Surrogate-model predictions

Crystal  Functional  Remark  Work of separation [J/m²]
C15 YRh$_{2}$(100) with a bcc K(100) overlayer  ML-r2SCAN+rVV10  -  1.3
hexagonal Na$_{3}$Sb(0001) with a fcc Rh(100) overlayer  ML-r2SCAN+rVV10  this method failed a lab check: work of separation  1.66
I4/mmm Gd2BiO2(103) on I4/mmm Dy2O2Te(103)  ML-r2SCAN+rVV10  this method failed a lab check: work of separation  1.41
perovskite LaLuO$_{3}$(111) with a tetragonal LaCuOS(101) overlayer  ML-r2SCAN+rVV10  -  1.41
Pm-3m TbZn(110) on Fm-3m Co2MnSi(111)  ML-r2SCAN+rVV10  -  3.71
orthorhombic InPO$_{4}$(010) with a CsCl-type HoHg(110) overlayer  ML-r2SCAN+rVV10  this method failed a lab check: work of separation  2.72
CdSb-type ZnAs(001) with an orthorhombic PtGe(011) overlayer  ML-r2SCAN+rVV10  this method failed a lab check: work of separation  1.33
Im-3m W(110) on Cmcm CaAg(001)  ML-r2SCAN+rVV10  -  2.43